Estimated by a model fitted to DFT

[estimated HSE06] monoclinic HfO2, Cu_i interstitial paired with interstitial N: binding energy for E_F pinned at the host's own trapped hole's level = -1.42 eV